Estimated by a model fitted to DFT

| crystal | symmetry | case | functional | result |
|---|---|---|---|---|
| SnO2 | - | -1 state of As_i, rutile | surrogate r2SCAN | migration barrier 0.88 eV |
| HfO2 | Pca21 | Fe migration by the interstitial mechanism, polar orthorhombic, charge +3 | ML-r2SCAN | migration enthalpy 2.86 eV |
| ZnO | P63mc | interstitial N diffusion, wurtzite, charge -1 | ML-estimated r2SCAN | hopping barrier for long-range diffusion 1.59 eV |
| C54 TiSi2 | - | vacancy-assisted Al on Si sites (with V_Si) | ML-predicted r2SCAN | rate-limiting migration barrier 1.06 eV |